## BeLi<sub>2</sub>SiTe<sub>4</sub> (I-4)
ML-r2SCAN+rVV10 and r2SCAN results
electron Fröhlich parameter α<sub>e</sub>: 0.5

## PdSnTi (F-43m)
ML-r²SCAN results
electron Fröhlich parameter α<sub>e</sub>: 0.19

## As<sub>2</sub>NdO<sub>8</sub>Sc (I-4m2)
ML-r²SCAN results
electron Fröhlich parameter α<sub>e</sub>: 2.3

## O<sub>3</sub>Pb (P2<sub>1</sub>/m)
ML-r2SCAN+rVV10 and r2SCAN results
electron Fröhlich parameter α<sub>e</sub>: 1.3

## Ge<sub>2</sub>Se<sub>4</sub>Si<sub>3</sub>Te<sub>6</sub> (P-1)
ML-r2SCAN+rVV10 and r2SCAN results
electron Fröhlich parameter α<sub>e</sub>: 0.6

## Al<sub>3</sub>Au<sub>3</sub>Ge<sub>2</sub>Se<sub>10</sub> (C2/c)
ML-r²SCAN results
electron Fröhlich parameter α<sub>e</sub>: 0.6

## Mg2CdCa2Te5 (P2/c)
ML-r2SCAN+rVV10 and r2SCAN results
electron Fröhlich parameter α<sub>e</sub>: 1.2

## Gd<sub>3</sub>InS<sub>6</sub> (Pnnm)
ML-r2SCAN+rVV10 and r2SCAN results
electron Fröhlich parameter α<sub>e</sub>: 1.3

## N<sub>6</sub>O<sub>3</sub>P<sub>6</sub>Re<sub>2</sub>Sr<sub>14</sub> (Pnma)
ML-r²SCAN results
electron Fröhlich parameter α<sub>e</sub>: 2.8

## Ho₂Mg₄Ta₂FePO₁₆ (Pmm2)
ML-r²SCAN results
electron Fröhlich parameter α<sub>e</sub>: 8

## Ca<sub>3</sub>Se<sub>12</sub>Sn (Pnma)
ML-r2SCAN+rVV10 and r2SCAN results
electron Fröhlich parameter α<sub>e</sub>: 1.1

## Ag<sub>2</sub>Al<sub>2</sub>O<sub>3</sub>S (C2)
ML-r2SCAN+rVV10 and r2SCAN results
electron Fröhlich parameter α<sub>e</sub>: 1.4